compound; theory; remark; conduction band offset (barrier for electrons) [eV]
a-SmO0.91N0.39/4H-SiC; ML-r2SCAN with hybrid band edges; "a learned potential made the glass; this method failed a lab check; 4f levels left out"; -0.54
a-Sn0.9Hf0.1O1.22N0.52/MoS2 monolayer; ML-r2SCAN with hybrid band edges; "a learned potential made the glass; this method failed a lab check"; -0.22
amorphous V2O5 on AlGaAs2; ML-r2SCAN with hybrid band edges; "a learned potential made the glass; this method failed a lab check"; -0.18
amorphous La0.9Y0.1O1.5 on GaN; ML-r2SCAN with hybrid band edges; "a learned potential made the glass; this method failed a lab check"; 1.67
a-Hf0.6Al0.4O0.72N0.72/Ge7Sn; ML-r2SCAN with hybrid band edges; "a learned potential made the glass; this method failed a lab check"; 2.29
a-Sc0.8Si0.2O1.16N0.29/4H-SiC; ML-r2SCAN with hybrid band edges; "a learned potential made the glass; this method failed a lab check"; 0.78
a-Sr0.8In0.2O1.1/WSe2 monolayer; ML-r2SCAN with hybrid band edges; "a learned potential made the glass; this method failed a lab check"; 2.00
a-Ta0.6Y0.4O1.8N0.2/GaN; ML-r2SCAN with hybrid band edges; "a learned potential made the glass; this method failed a lab check"; 1.27
a-Sc0.7Al0.3O1.5/WS2 monolayer; ML-r2SCAN with hybrid band edges; "a learned potential made the glass; this method failed a lab check"; 2.34
a-Hf0.7Tb0.3O1.85/SiGe3; ML-r2SCAN with hybrid band edges; "a learned potential made the glass; this method failed a lab check; 4f levels left out"; 2.42
a-Y0.8Hf0.2O0.97N0.42/WSe2 monolayer; ML-r2SCAN with hybrid band edges; "a learned potential made the glass; this method failed a lab check"; 2.32
a-La0.7Y0.3O1.29N0.14/GaN; ML-r2SCAN with hybrid band edges; "a learned potential made the glass; this method failed a lab check"; 1.20
amorphous Gd0.8Zr0.2O1.6 on GaN; ML-r2SCAN with hybrid band edges; "a learned potential made the glass; this method failed a lab check"; 1.49
a-LaN/GaN; ML-r2SCAN with hybrid band edges; "a learned potential made the glass; this method failed a lab check"; 0.09
amorphous Ti0.6Zr0.4O2 on 4H-SiC; ML-r2SCAN with hybrid band edges; "a learned potential made the glass; this method failed a lab check"; -0.26
a-EuO/MoS2 monolayer; ML-r2SCAN with hybrid band edges; "a learned potential made the glass; this method failed a lab check"; 2.26
amorphous Hf2Ho2O7 on GaN; ML-r2SCAN with hybrid band edges; "a learned potential made the glass; this method failed a lab check; 4f levels left out"; 1.70
amorphous NbYO4 on GaP; ML-r2SCAN with hybrid band edges; "a learned potential made the glass; this method failed a lab check"; 0.55
amorphous Al0.9Sm0.1O1.5 on 4H-SiC; ML-r2SCAN with hybrid band edges; "a learned potential made the glass; this method failed a lab check; 4f levels left out"; 0.98
a-Al0.6In0.4O0.91N0.39/4H-SiC; ML-r2SCAN with hybrid band edges; "a learned potential made the glass; this method failed a lab check"; -1.33
amorphous Ca0.7Mg0.3O1 on GaN; ML-r2SCAN with hybrid band edges; "a learned potential made the glass; this method failed a lab check"; 1.04
a-B0.5Sc0.5O0.91N0.39/4H-SiC; ML-r2SCAN with hybrid band edges; "a learned potential made the glass; this method failed a lab check"; 1.17
a-P2Ti2O9/Ge; ML-r2SCAN with hybrid band edges; "a learned potential made the glass; this method failed a lab check"; 1.72
amorphous Y0.6P0.4O1.9 on Si; ML-r2SCAN with hybrid band edges, after melting in r2SCAN; this method failed a lab check; 2.71